Machine-learning estimates, not calculations

- ZrRu (100) (Pm-3m) covered by CoSn (20-21) (P6/mmm): ML-r²SCAN+rVV10 separation work 3.4 J m⁻²
- Mo2B (001) (I4/mcm) covered by Co2MnGa (100) (Fm-3m): ML-r²SCAN+rVV10 separation work 6 J m⁻²